Ca(111)/tungsten carbide-type TaN(10−10) interface by ML-r2SCAN+rVV10 (remark: this method failed a lab check) → work of separation 2.07 J/m²
I4/mmm Gd2BiO2(001) on P6/mmm NbB2(10-11) by ML-r2SCAN+rVV10 (remark: this method failed a lab check) → work of separation 2.60 J/m²
Li7Zr7Ag7GeSe22 [Cm] by ML-r2SCAN → shear modulus 18.7 GPa
amorphous Mg0.8B0.2O1.1/GaN by ML-r2SCAN with hybrid band edges (remark: a learned potential made the glass; this method failed a lab check) → electron barrier 1.73 eV
Ba2Cu4GaAs3 [P4mm] by ML-r2SCAN → formation energy -0.59 eV per atom
YLaO2(O2) [Cm] by ML-r2SCAN → electronic permittivity by r2SCAN 4.03
Cd0.625Zn0.375Se/Al0.9375In0.0625As, pseudomorphic on Zn0.625Cd0.375Se(001) by ML-HSE06+SOC (remark: this method failed a lab check) → electron barrier from the first layer into the second 0.69 eV
K3NaV4N8 [R-3m], Li on Na's site by ML-r2SCAN with HSE06 band edges (remark: further charges may be stable) → transition level above valence band (0/-1) 1.39 eV
SnO2 (stannic oxide) [P42/mnm], neutral O vacancy (V_O), O-rich limit by ML-r2SCAN+U → formation energy 4.56 eV
ThCo2Pd3 [Cmmm], (010) surface by ML-RPBE → adsorption energy of CO by RPBE -1.29 eV
Ba3MgTa2O9 (barium magnesium tantalate) [P-3m1], Mg-site Fe (Fe_Mg) by ML-r2SCAN with HSE06 band edges (remark: further charges may be stable) → transition level above valence band (0/-1) 4.44 eV
Cs2AgAlH6 [Fm-3m], (210) surface by ML-r2SCAN → ionization potential 3.89 eV
amorphous As40Ge44S16 by ML-r2SCAN+rVV10 (remark: a learned potential made the glass) → formation energy 0.03 eV/atom
CuGaSe2 (copper gallium selenide) [I-42d], Ga-site Ti (Ti_Ga), in the growth limit that most favours this defect by ML-r2SCAN with HSE06 band edges (remark: further charges may be stable) → formation energy with Fermi level in mid gap 0.90 eV
Ni6RuPt5 [Immm] by ML-r2SCAN → plasma frequency 5.07 eV
amorphous As16Ge16Si8Te60 by ML-r2SCAN+D3 (remark: a learned potential made the glass) → predicted gap without tail states 1.05 eV
K4ScFeO5 [C2] by ML-r2SCAN+U and HSE06 → electronic permittivity 2.97
AgYOS [P4/nmm], (102) slab by ML-r2SCAN+rVV10 → ionization potential 4.56 eV
SrLaAgS3 [Cmcm], (100) surface, from the bulk band edges by ML-HSE06 → ionization potential 5.37 eV
amorphous Si59Al41 oxynitride with 32% N by ML-HSE06 (remark: a learned potential made the glass) → predicted gap with tail states 4.56 eV
MgSc8InRu6 [Pmmn], (001) slab by ML-r2SCAN → surface energy 0.90 J/m²
LiCd2AlTe4 [I-42m] by ML-r2SCAN and r2SCAN+rVV10 → static dielectric constant 9.1
amorphous Zn0.61Ga0.28In0.11O1.195 by ML-r2SCAN+rVV10 (remark: a learned potential made the glass) → density 5.60 g/cm³
ZnSiAsP [I212121], As vacancy (V_As) by ML-DD-RSH-CAM (remark: further charges may be stable) → transition level above valence band (+1/0) 0.68 eV